Chapter 3 focuses on In10NiCl19, with an ML-estimated polycrystalline Poisson's ratio of 0.26.